Calculated results with some random noise added

formula, space group, case, functional, remark, result
ferroelectric orthorhombic HfO2, -, titanium at a hafnium site, approximate HSE06, -, 0/-1 level relative to the VBM 3.54 eV
bixbyite In2O3, Ia-3, Ga on the In sublattice directly beside a vacancy left by a missing In atom, approximate HSE06, -, transition level for 0/-1 relative to the VBM 2.09 eV
quartz (SiO2), P3221, Mg on the Si sublattice as a nearest neighbour of the O monovacancy, approximate HSE06, -, position of the +1/0 level above the VBM 0.77 eV
SrTiO3, I4/mcm, "+2 state of the Pt interstitial, tetragonal", approximate r2SCAN, -, migration barrier (in all three dimensions) 3.46 eV
beta-Si3N4, -, P substituting for Si next to one P atom in place of a host Si atom, approximate HSE06, P_Si–P_Si(-6) may not be converged; some electrons of P_Si–P_Si(-6) may be the host's own; some electrons of P_Si(-3) may be the host's own, binding energy for P_Si(-3) + P_Si(-3) → P_Si–P_Si(-6) -1.65 eV
4H-SiC, P63mc, As on Si's site next to O on C's site, approximate HSE06, -, transition level above valence band (+3/+2) 0.08 eV
wurtzite AlN, P63mc, Ca on Al's site next to Si on Al's site, approximate HSE06, -, +1/0 level relative to the VBM 0.71 eV
alpha-SnO, -, Sn vacancy beside Ga substituting for Sn, approximate HSE06, -, "energy lowering upon pairing, Ga_Sn(+1) + v_Sn(-2) → Ga_Sn–v_Sn(-1) 1.07 eV"